interface of Sr0.5Ba0.5TiO3 with KNbO3, pseudomorphic on K0.5Ag0.5TaO3(001) by an ML model of a dielectric-dependent hybrid+SOC (remark: this method failed a lab check) → hole barrier from the first layer into the second 0.21 eV